Estimates for ideal, clean interfaces

[ML-estimated r2SCAN+rVV10] HfW2(111) on hexagonal NbN(10-10): work of separation = 4.05 J/m²